Surrogate-model predictions

- diamond-cubic Ge [Fd-3m, #227], complex of Be at a substitutional site and Zn at a substitutional site: ML-HSE06 complex binding energy for Be_Ge²⁻ + Zn_Ge²⁻ + h⁺ → (Be_Ge–Zn_Ge)³⁻ (energy cost of separating the pair) -0.82 eV
- β-Si3N4 [P63/m], In on Si's site next to Sn on Si's site: estimated HSE06 (remark: shallow levels aren't counted) trap level E_t − E_v (-/3-) 4.6 eV
- ZnTe [F-43m], As migration by the vacancy mechanism, zinc-blende, on Te's site, paired with a vacancy of Te, charge +1: ML-r2SCAN migration barrier 1.56 eV
- alpha-Al2O3, complex of As substituting for Al and Ti substituting for Al: estimated HSE06 complex binding energy for Fermi level at the valence band maximum (energy cost of separating the pair) -0.76 eV
- Hf1 O4 Zr1 [Pc, #7], complex of B substituting for Zr and the Zr self-interstitial, alloy in an ordered configuration: ML-HSE06 (remark: shallow levels aren't counted) trap level E_t − E_v (3-/4-) 5.53 eV
- monoclinic HfO2, complex of Mn substituting for Hf and P substituting for O: ML-predicted HSE06 complex binding energy for Fermi level at the conduction band minimum (energy cost of separating the pair) -0.2 eV
- diamond cubic Si, complex of the vacancy and Fe at an interstitial site: ML-predicted HSE06 (remark: shallow levels aren't counted) trap level E_t − E_v (-/2-) 1.1 eV
- cubic Sc2O3 [Ia-3, #206], complex of Cd substituting for Sc and N substituting for O: surrogate HSE06 complex binding energy for Cd_Sc⁻ + N_O⁴⁺ → (Cd_Sc–N_O)³⁺ (energy cost of separating the pair) 1.95 eV
- beta-Ga2O3 [C2/m], Ca on Ga's site next to interstitial N: surrogate HSE06 (remark: shallow levels aren't counted) trap level E_t − E_v (0/-) 2.87 eV
- bixbyite In2O3 [Ia-3, #206], complex of F substituting for O and the In self-interstitial: ML-predicted HSE06 complex binding energy for neutral pair from neutral constituents (energy cost of separating the pair) -0.01 eV
- zinc-blende BAs, Mn interstitial migration, q=+1: ML-estimated r2SCAN migration barrier 2.01 eV
- ZB GaAs, complex of Cl substituting for As and In substituting for Ga: ML-estimated HSE06 complex binding energy for Fermi level in the middle of the gap (energy cost of separating the pair) 0.2 eV
- h-BN [P63/mmc], C on N's site next to Li on B's site: surrogate HSE06 (remark: shallow levels aren't counted) trap level E_t − E_v (0/-) 1.99 eV
- antiferrodistortive SrTiO3, complex of Fe substituting for Sr and Mn at an interstitial site: ML-predicted HSE06 complex binding energy for Fe_Sr⁺ + Mn_i⁴⁺ + h⁺ → (Fe_Sr–Mn_i)⁶⁺ (energy cost of separating the pair) 0.47 eV
- CaF2 [Fm-3m], B on Ca's site next to Ta on Ca's site: ML-predicted HSE06 (remark: shallow levels aren't counted) trap level E_t − E_v (-/2-) 8.61 eV
- wurtzite AlN [P63mc, #186], complex of As substituting for N and C at an interstitial site: surrogate HSE06 complex binding energy for As_N⁰ + C_i²⁺ → (As_N–C_i)²⁺ (energy cost of separating the pair) 1.25 eV
- hafnon (HfSiO4), complex of La substituting for Hf and a Hf vacancy: ML-estimated HSE06 complex binding energy for La_Hf⁻ + V_Hf²⁻ → (La_Hf–V_Hf)³⁻ (energy cost of separating the pair) 0.03 eV
- C [Fd-3m, #227], complex of P at a substitutional site and Zn at a substitutional site: ML-HSE06 (remark: shallow levels aren't counted) trap depth E_c − E_t (+/0) 3.73 eV
- tetragonal SnO, Ta interstitial migration, q=+2: estimated r2SCAN migration barrier 1.13 eV
- quartz (SiO2) [P3221, #154], complex of Zn substituting for Si and Cu at an interstitial site: estimated HSE06 (remark: shallow levels aren't counted) trap level E_t − E_v (0/-) 2.52 eV
- 2H-WSe2 [P63/mmc], B on W's site next to W on Se's site: estimated HSE06 (remark: shallow levels aren't counted) trap level E_t − E_v (-/2-) 0.64 eV
- wurtzite BeO, V_Be-mediated Na_Be diffusion, q=-3: ML-predicted r2SCAN migration barrier 2.21 eV
- zincite (ZnO), complex of Mg substituting for Zn and Mg substituting for Zn: ML-estimated HSE06 complex binding energy for Mg_Zn⁰ + Mg_Zn⁰ → (Mg_Zn–Mg_Zn)⁰ (energy cost of separating the pair) -0.01 eV
- tungstenite (WS2) [P63/mmc, #194], complex of Ga substituting for W and I substituting for S: estimated HSE06 complex binding energy for Ga_W²⁻ + I_S⁺ → (Ga_W–I_S)⁻ (energy cost of separating the pair) 1.27 eV
- zinc-blende CdTe, Sb interstitial migration, q=-1: ML-predicted HSE06 migration barrier 0.67 eV
- zinc-blende GaSb, V_Ga-mediated P_Ga diffusion, q=-1: estimated r2SCAN migration barrier 1.92 eV
- rutile GeO2, S interstitial migration, q=0: ML-estimated HSE06 migration barrier 0.98 eV
- periclase (MgO), complex of Hf substituting for Mg and F at an interstitial site: estimated HSE06 complex binding energy for Hf_Mg⁰ + F_i⁻ → (Hf_Mg–F_i)⁻ (energy cost of separating the pair) 0.5 eV
- cubic Y2O3 [Ia-3, #206], complex of In substituting for Y and H at an interstitial site: estimated HSE06 complex binding energy for In_Y⁻ + H_i⁻ → (In_Y–H_i)²⁻ (energy cost of separating the pair) -0.13 eV
- zinc-blende InP, complex of Cr at an interstitial site and Fe at an interstitial site: ML-HSE06 (remark: shallow levels aren't counted) trap level E_t − E_v (2+/+) 0.71 eV
- SnO2 [P42/mnm], I migration by the interstitial mechanism, rutile, charge +1: ML-HSE06 migration barrier 0.68 eV
- Ga1 In1 O4 Zn1 [P2/m, #10], complex of Be substituting for Ga and Te substituting for O, alloy in an ordered configuration: estimated HSE06 complex binding energy for Be_Ga⁰ + Te_O⁴⁺ → (Be_Ga–Te_O)⁴⁺ (energy cost of separating the pair) 2.73 eV